## triclinic Th$_6$MgGe$_3$N$_8$ (P-1, triclinic)
ML-r2SCAN results
Debye temperature from the mean phonon frequency: 515 K

## hexagonal Be$_3$Al$_2$S$_6$O$_{18}$ (P6/mcc, hexagonal)
ML-r2SCAN results
Debye temperature from the mean phonon frequency: 986 K

## cubic LuBr$_2$Si (Fm-3m, cubic)
ML-r2SCAN results
Debye temperature from the mean phonon frequency: 276 K

## NaInCl4 (P3121)
ML-r2SCAN+rVV10 results
Debye temperature from the mean phonon frequency: 287 K

## hexagonal ScTiSi (P-62m, hexagonal)
ML-r2SCAN results
Debye temperature from the mean phonon frequency: 442 K

## monoclinic Na$_4$Li$_2$Mg$_3$Ge$_3$Te$_{12}$ (P2$_1$, monoclinic)
ML-r2SCAN+rVV10 results
Debye temperature from the mean phonon frequency: 258 K

## rhombohedral CaGa$_2$Sb$_2$O$_7$ (R32, rhombohedral)
ML-r2SCAN results
Debye temperature from the mean phonon frequency: 643 K

## Cu3NbO4 (I-42m)
ML-r2SCAN+U results
Debye temperature from the mean phonon frequency: 536 K

## Sr2Sc2Cu3O2F14 (P21)
ML-r2SCAN results
Debye temperature from the mean phonon frequency: 528 K

## tetragonal Gd$_2$Sn$_2$O$_7$ (P4$_1$2$_1$2, tetragonal)
ML-r2SCAN results
Debye temperature from the mean phonon frequency: 640 K

## rhombohedral Lu$_2$Sc$_{12}$Al$_6$CrO$_{36}$ (R-3, rhombohedral)
ML-r2SCAN results
Debye temperature from the mean phonon frequency: 750 K

## cubic Cs$_2$HfCl$_6$ (Fm-3m, cubic)
ML-r2SCAN+rVV10 results
Debye temperature from the mean phonon frequency: 263 K

## trigonal BaV$_2$O$_6$ (P-31m, trigonal)
ML-r2SCAN results
Debye temperature from the mean phonon frequency: 699 K

## LaNiCF (P4/nmm)
ML-r2SCAN results
Debye temperature from the mean phonon frequency: 502 K

## cubic YbNi (Pm-3m, cubic)
ML-r2SCAN results
Debye temperature from the mean phonon frequency: 205 K

## rhombohedral Ti$_3$Be$_4$C$_5$ (R-3m, rhombohedral)
ML-r2SCAN results
Debye temperature from the mean phonon frequency: 1026 K

## triclinic Ag$_3$(HfO$_3$)$_2$ (P-1, triclinic)
ML-r2SCAN+rVV10 results
Debye temperature from the mean phonon frequency: 545 K

## cubic MnSO$_4$ (F-43m, cubic)
ML-r2SCAN+U results
Debye temperature from the mean phonon frequency: 918 K

## Sr3ZrV2O9 (R3)
ML-r2SCAN+U results
Debye temperature from the mean phonon frequency: 608 K

## cubic Mo$_3$Sn (Pm-3n, cubic)
ML-r2SCAN results
Debye temperature from the mean phonon frequency: 351 K

## triclinic Ba$_9$Cu$_3$Si$_4$Ag$_2$O$_{21}$ (P1, triclinic)
ML-r2SCAN results
Debye temperature from the mean phonon frequency: 625 K

## hexagonal La$_3$ZrSb$_5$ (P6$_3$/mcm, hexagonal)
ML-r2SCAN+rVV10 results
Debye temperature from the mean phonon frequency: 213 K

## monoclinic Ag$_2$Zn$_3$(PO$_4$)$_2$(OH)$_2$ (C2/m, monoclinic)
ML-r2SCAN+U results
Debye temperature from the mean phonon frequency: 1049 K

## Sc9SbTe12O4 (R-3)
ML-r2SCAN results
Debye temperature from the mean phonon frequency: 329 K